Machine-learning estimates, not calculations

1. α-quartz silicon(IV) oxide, selenium hopping between interstitial positions, +2 charge state: estimated DFT-r2SCAN migration barrier 0.59 eV